# Learned estimates of DFT results for materials that may not exist (not first-principles results)

With ML-r²SCAN, we obtain for tetragonal InAuIrMg (P422) a solar energy absorption of an opaque layer of 38 %. Calculations on Hf3SbAs3RuPt3 (Immm) with ML-r²SCAN yield a mean interband ε″ (800–2500 nm) of 25.